crystal  space group  case  functional  remark  result
BeBi2Te3Se  P1  -  ML-G0W0 with spin-orbit coupling  -  estimated band gap 0.8 eV
potassium vanadium oxide (KVO3)  Pbcm  -  ML-HSE  -  electronic permittivity 2.9
intermetallic Hf2NbTl  P4/mmm  (103) slab  ML-RPBE  -  adsorption energy of O by RPBE -2.9 eV
lutetium actinium beryllium oxide (LuAc3Be4O10)  P1  -  ML-r²SCAN  without LO-TO splitting  top optical phonon 885 cm⁻¹